Estimated by a model fitted to DFT

{"compound": "Ta₂N(101̄0) [P3̄1m] on Ti₂AlN(0001) [P6₃/mmc]", "method": "surrogate r2SCAN+rVV10", "W_sep [J/m²]": 4.5}
{"compound": "LiAlSi(100) [F4̄3m] on MgSiAs₂(101) [I4̄2d]", "method": "surrogate r2SCAN+rVV10", "W_sep [J/m²]": 1.63}